Machine-learning estimates for known or invented materials:

| Formula | Space group | System | Theory | Remark | Result |
|---|---|---|---|---|---|
| Ge2Se3 | P63/mmc | - | ML-rev-vdW-DF2 | - | estimated band gap 0.00 eV |
| ordered Cd0.5Zn0.5Se | No. 8 | - | ML-r2SCAN+rVV10 | without LO-TO splitting | highest zone-center phonon frequency 217 cm-1 |
| Cs4Re2O9 | No. 4 | - | ML-r²SCAN | - | hole mass 42 m_e |
| TaSe3(001)/InN(10-10) interface | - | - | ML-r2SCAN+rVV10 | this method failed a lab check | work of separation 0.92 J/m² |
| CuSrAlTe3 | No. 36 | vacant Cu site (Vac(Cu)) | ML-HSE06 | further charges may be stable | transition level above valence band (0/-1) 0.05 eV |
| ordered Cs2.75Rb0.25InSb1.25P0.75 | No. 15 | (101) facet | ML-r2SCAN+rVV10 | - | ionization energy 2.34 eV |
| KLaTeSe | No. 160 | (11-20) facet | ML-r2SCAN+rVV10 | - | surface energy 0.63 J/m2 |
| Pnma Fe3C(010) on Pmc21 InGaN2(010) [wurtzite (10-10)] | - | - | ML-r2SCAN+rVV10 with HSE06 band edges | this method failed a lab check | electron barrier -0.08 eV |
| O impurity in Ti at T = 400 K | - | - | ML-r²SCAN | - | free energy of segregation to grain boundaries -0.13 eV |
| ML GeS in contact with Pb(110) | - | - | ML-r2SCAN+rVV10 with HSE06 band edges | this method failed a lab check | electron barrier 0.84 eV |
| BaMgAuZn2 | No. 44 | - | ML-r²SCAN | - | estimated band gap 0.00 eV |
| Li2MgBr4 | Cmmm | Li on Mg's site | ML-r2SCAN with HSE06 band edges | further charges may be stable | transition level above valence band (0/-1) 1.31 eV |
| V2NH | R-3m | - | ML-r²SCAN | - | formation energy -0.81 eV/atom |
| KUO3F | No. 11 | - | ML-r²SCAN | - | electronic permittivity by r2SCAN 3.20 |
| K2VSe3 | No. 2 | - | ML-r2SCAN+rVV10 | - | mean electron effective mass 4.3 m_e |
| bilayer Bi2TeO2 | - | - | ML-r2SCAN+rVV10 | this method failed a lab check | work of separation 0.359 J/m² |
| Co5SiP | No. 123 | (112) facet | ML-RPBE | - | adsorption energy of OH by RPBE -0.24 eV |
| Be3InPTe3 | No. 160 | - | ML-HSE06 | - | estimated band gap 1.82 eV |
| SiGeO3 | No. 55 | - | ML-r²SCAN | - | mean linear thermal expansion at 300 K 12.0 ppm/K |
| Sr0.5Pb0.5Zr0.5Hf0.5O3–LaAl0.5Y0.5O3 heterointerface, coherently strained to (001)-oriented PrScO3 | - | - | an ML model of a dielectric-dependent hybrid + spin-orbit coupling | this method failed a lab check | hole barrier from the first layer into the second 0.77 eV |
| Li4Mg2GeSe2 | No. 164 | Li vacancy diffusion, ion charge: 1, path: the easiest | ML-HSE06 on a learned potential's paths | - | migration barrier 0.45 eV |
| GdLuScH3O3 | No. 44 | (110) facet, from the bulk band edges | ML-r²SCAN | - | ionization energy 5.40 eV |
| amorphous (La2O3)0.598(HfO2)0.361(Al2O3)0.041 | - | - | ML-r2SCAN with HSE06's shift | a learned potential made the glass; this method failed a lab check | estimated Tauc gap 5.19 eV |
| germanium(II) selenide (GeSe) | No. 160 | - | ML-r2SCAN+rVV10 | - | static dielectric constant 58.5 |